These calculated values have been blurred a little, so none is exact

Task: estimate the approximate HSE06 result for the C(i)–H(i) center in 4H-SiC (space group P63mc).
Answer: transition level ε(0/1−) measured down from the CBM 0.73 eV